This document contains no calculations or measurements, only machine-learned estimates of what each named method would give. Some random noise has been added.

Surrogate DFT-r2SCAN puts the segregation energy (final minus initial energy as the dopant leaves the semiconductor interior for the best interface site) for an interstitial copper atom at the Si(111) face beneath a layer of Pt$_{2}$Si (ThH2 type) (remark: an idealized interface) at -1.75 eV.
The surrogate DFT-r2SCAN segregation energy (dopant energy at the best interface site minus that inside the semiconductor) for substitutional carbon at the interface that SiGe(001) forms with Pt$_{2}$Si (ThH2 type) (remark: an idealized interface) is about 1.4 eV.
Applied to the ScGa$_{2}$ (relaxed from COD 1523235)/Si(001) interface with one chromium atom in an interstitial position (remark: an idealized interface), surrogate DFT-r2SCAN gives the segregation energy per atom (most stable interface position minus a position inside the semiconductor) as -2.3 eV.
Density functional theory with surrogate DFT-r2SCAN puts the segregation energy (negative when the best interface site is more stable than a site inside the semiconductor) for aluminum on the Si sublattice at the interface that SiGe(001) forms with HfGe (FeB type) (remark: an idealized interface) at about -0.5 eV.
Entry for an extra tungsten atom between lattice sites at the interface between RhGe and Ge(001) (remark: an idealized interface): surrogate DFT-r2SCAN dopant segregation energy (best interface site relative to the semiconductor interior, negative if the interface is preferred) = -2.9 eV.
For reference, the surrogate DFT-r2SCAN minimum segregation energy (interface minus semiconductor interior, at the most favourable site) for one tin atom in place of a host Si atom at the SiGe(110) face beneath a layer of Ni$_{2}$Si (remark: an idealized interface) is -0.52 eV.
For reference, the surrogate DFT-r2SCAN segregation energy (minimum dopant energy over interface sites minus its energy within the semiconductor) for beryllium occupying one Si site where Ni$_{3}$Sb (relaxed from COD 1537947) meets Si(001) (remark: an idealized interface) is -1.31 eV.
The segregation energy (negative when the best interface site is more stable than a site inside the semiconductor) for interstitial nitrogen at the interface of Si(110) with an overlayer of ScGa$_{3}$ (remark: an idealized interface), according to surrogate DFT-r2SCAN, is about -2.8 eV.
The segregation energy (best interface site versus semiconductor bulk, negative values favour pile-up) for the indium-on-Si substitution at the plane of contact between Ni$_{4}$B$_{3}$ and Si(001) (remark: an idealized interface), according to surrogate DFT-r2SCAN, is -1.17 eV.
Within the surrogate DFT-r2SCAN approximation, the bulk-to-interface transfer energy (dopant energy at the best interface site minus that in the semiconductor) for one scandium atom in an interstitial position located at the Ge(001)/Pt$_{2}$Ge boundary (remark: an idealized interface) takes the value about -2.3 eV.
